Formula	Space group	Theory	Separation of the two highest valence bands in the VBM spin channel [eV]
triclinic Mg$_{13}$Mn$_8$O$_{30}$	P$\bar{1}$, #2	ML-r2SCAN+U	0.017
tetragonal KVF$_3$	I4/mcm, #140	ML-r2SCAN+U	0.000
ZrAlFeSbO7	Pm, monoclinic	ML-r2SCAN+U	0.676
rhombohedral CsNa$_2$CeBr$_6$	R3, #146	ML-r2SCAN+U	1.452
tetragonal Tl$_4$FeSe$_4$	P4$_2$/nmc, #137	ML-r2SCAN+rVV10	0.008
monoclinic MnSiF$_6$	P2$_1$/c, #14	ML-r2SCAN+U	0.005
trigonal TlFeNb$_2$O$_8$	P$\bar{3}$m1, #164	ML-r2SCAN meta-GGA	0.004
Pu3CuPb2Br18	C2/m	ML-r2SCAN+rVV10	0.080
tetragonal BaLiCu$_2$GeIrSe$_5$	P4mm, #99	ML-r2SCAN meta-GGA	0.075
monoclinic K$_3$LaCe$_2$Se$_6$	C2/m, #12	ML-r2SCAN+rVV10	0.896
SrGaMoW4O15	P1, triclinic	ML-r2SCAN+U	0.156
cubic Rb$_4$GdNp$_3$O$_{12}$	Im$\bar{3}$m, #229	ML-r2SCAN meta-GGA	0.074
FeUBr6	C2/m	ML-r2SCAN+U+rVV10	0.068
rhombohedral YNi$_2$TaO$_6$	R3, #146	ML-r2SCAN+U	0.000
Fr2CrN3O10	P21/c	ML-r2SCAN+U	0.002
triclinic Sc$_7$V$_9$O$_{24}$	P1, #1	ML-r2SCAN+U	0.014